TiNiPt8Au [F-43m] by ML-r2SCAN => volume-normalised absorption cross-section of a small spherical particle in water over 400–700 nm 10.8 μm²/μm³
Mn7Cu7Pd2 [Fm-3m] by ML-r2SCAN => C12 113 GPa